Estimates, from a fitted model

For each compound: ML-estimated band-gap energy [electron volts]; ML-estimated atomic volume [Å³]
YAlS3: 3.26, 21.8
Cu1 O2 V1: 1.76, 10.87
Zn0.3Cu0.7O: 1.38, 10.42
Zn0.92Cd0.08Al2Se3S: 3.54, 23.2
Ba2 Ge1 O2 S2: 3.79, 22.1
Sc0.6Er0.4FeO3 [Pnma]: 1.90, 10.86
F6 Ni1 Ru1: 2.16, 12.33
WS1.48Se0.52: 1.93, 18.37
Y(AgSe)3: 1.11, 23.0
In4Pb6.3Ba0.7S13 [C2/m]: 1.64, 24.6
NaAgZnS1.8Se0.2 [P-3m1]: 2.20, 20.5
Be3 S3 Sc2 Se3: 1.98, 19.41
Ti0.9Si0.1O2: 3.29, 11.12
La1 Nb1 Sr2 Te6: 0.52, 32.5
K1.98Li0.02CdS2O6: 5.26, 15.67
Sr9ZrAg2Se6S6: 2.42, 26.2
SnTe0.3Se0.7 [Fm-3m]: 0.29, 28.7
K1 Mg4 O12 P3: 7.47, 11.91
Cu2 Eu1 Sn1 Te4: 0.92, 29.1
Co2Hg0.2N0.8Br4: 2.24, 25.8
K2NbCu0.8Cs0.2S4: 2.65, 27.3
Al0.83Mn0.17N: 4.49, 10.85
copper strontium tin selenide: 1.59, 25.1
Cs2Ti3Hg3Ge2S14: 2.04, 24.9